Machine-learning estimates, not calculations

| Crystal | Functional | Remark | Result |
|---|---|---|---|
| Fm-3m TmN(100) on P-3m1 CaMg2Bi2(0001) | ML-predicted r²SCAN+rVV10 | - | work of interfacial separation 0.97 J/m^2 |
| bcc Nb(110) on a tetragonal Hf$_{2}$Si(211) substrate | ML-predicted r²SCAN+rVV10 | - | work of interfacial separation 4.36 J/m^2 |
| B$_{27}$-TiB(101) on a bcc W(111) substrate | ML-predicted r²SCAN+rVV10 | - | work of interfacial separation 4.9 J/m^2 |
| cubic La(111) on a hexagonal MgB$_{2}$(10$\bar{1}$0) substrate | ML-predicted r²SCAN+rVV10 | - | work of interfacial separation 4.25 J/m^2 |
| P4/nmm ZrS(001) on P-43m Cu3TaS4(110) | ML-predicted r²SCAN+rVV10 | this method failed a lab check: work of separation | work of interfacial separation 0.59 J/m^2 |
| Ta(110) on a K-terminated KMgF$_{3}$(001) substrate | ML-predicted r²SCAN+rVV10 | this method failed a lab check: a work of adhesion's change between two substrates | work of separation (WoS) 0.44 J/m^2 |
| Ga(010) on a PtCoO$_{2}$(11$\bar{2}$0) substrate | ML-predicted r²SCAN+rVV10 | this method has passed no lab check, and failed one on pairs that react | work of separation (WoS) 2.54 J/m^2 |
| α-Ti$_{3}$AlC$_{2}$(0001) on a corundum-type Mg$_{4}$Nb$_{2}$O$_{9}$(0001) substrate | ML-predicted r²SCAN+rVV10 | this method failed a lab check: work of separation | work of interfacial separation 3.03 J/m^2 |
| Cmcm NiB(111) on Pmn21 Cu2CdSiS4(010) | ML-predicted r²SCAN+rVV10 | this method failed a lab check: work of separation | work of interfacial separation 0.96 J/m^2 |
| tetragonal W$_{5}$Si$_{3}$(110) on a cubic Si(111) substrate | ML-predicted r²SCAN+rVV10 | this method failed a lab check: work of separation | work of interfacial separation 3.5 J/m^2 |
| hexagonal CrSb(0001) on an orthorhombic W$_{2}$C(101) substrate | ML-predicted r²SCAN+rVV10 | - | work of interfacial separation 3.8 J/m^2 |
| orthorhombic Zn$_{2}$SnO$_{4}$(010) [spinel (110)] on a half-Heusler ZrCoBi(110) substrate | ML-predicted r²SCAN+rVV10 | - | work of interfacial separation 3.17 J/m^2 |